Rough figures, taken from calculations and perturbed at random.

With the approximate HSE06 (VASP, unrelaxed) functional, the electron barrier height shift for B for Si in plane 5 (site 2, with 4 Si as neighbours) at a contact of amorphous Ti0.50Si0.50 on Si, sample 5 works out to about 0.94 eV.
The entry for the Ga dopant occupying Si site 13 in the film of an a-Ti0.33(Si,Ge)0.67-on-Si0.5Ge0.5 contact (coordination 4 Ti + 2 Ge + 1 Si, sample 4) records the approximate HSE06 + spin-orbit coupling electron barrier height shift as -0.04 eV.
In approximate HSE06 + spin-orbit coupling, the electron barrier height shift associated with B for Si in plane 4 (site 2, with 4 Si as neighbours) at a contact of amorphous Hf0.50Si0.50 on Si, sample 1 is about 0.96 eV.
Question: For an amorphous Ti0.50(Si,Ge)0.50 contact on Si0.5Ge0.5 (sample 14) with P next to 1 Ti, 2 Ge and 4 Si atoms at void site 1 of the film, what is the electron barrier height shift in approximate r2SCAN (VASP, relaxed, cells: 2)? Answer: 0.12 eV.
The approximate r2SCAN (VASP, relaxed, k points: 4) functional places the electron barrier height shift for a-Ti0.50(Si,Ge)0.50/Si0.5Ge0.5 contact sample #18 with Si-site B (plane 1, site #1, neighbors 1 × Ti, 1 × Ge, 3 × Si) at about 0.06 eV.
For the electron barrier height shift of P_Si in the film at the a-Ti0.50Si0.50/Si interface (wide sample 6, site 24, coordination: 7 Ti, 2 Si), approximate r2SCAN (Ansatz, unrelaxed, k points: 3) yields -0.16 eV.
Checked the approximate r2SCAN (VASP, unrelaxed, k points: 2) electron barrier height shift for the arsenic dopant replacing germanium at site 1 of atomic plane 3 (coordinated by 4 Ge) at the interface between germanium and amorphous Ti0.50Ge0.50, sample 2 and got about -0.47 eV.
For reference, the approximate r2SCAN (VASP, unrelaxed) electron barrier height shift for the Ga-for-Ge substitution at plane 3, site 3 (2 Ge + 2 Si coordination) in a-Ti0.50(Si,Ge)0.50-on-Si0.5Ge0.5 contact sample 10 is 0.50 eV.
Our approximate HSE06 + spin-orbit coupling estimate of the electron barrier height shift for B_Si in the film at the a-Ti0.50Si0.50/Si interface (wide sample 4, site 1, coordination: 2 Ti, 4 Si) is 0.0 eV.
Going by approximate r2SCAN (VASP, relaxed, force limit: 0.01, spin orbit: False), the electron barrier height shift for the tin dopant replacing silicon at site 1 of atomic plane 3 (coordinated by 4 Si) at the interface between silicon and amorphous Ti0.50Si0.50, sample 3 should be -0.1 eV.
The entry for the boron dopant replacing silicon at site 2 of atomic plane 3 (coordinated by 4 Si) at the interface between silicon and amorphous Ti0.50Si0.50, sample 10 records the approximate r2SCAN (Ansatz, unrelaxed, k points: 4) electron barrier height shift as about 0.5 eV.
For the Sb-for-Ge substitution at plane 4, site 3 (1 Ge + 3 Si coordination) in a-Ti0.50(Si,Ge)0.50-on-Si0.5Ge0.5 contact sample 4, the electron barrier height shift at the approximate r2SCAN (VASP, relaxed) level of theory is -0.52 eV.
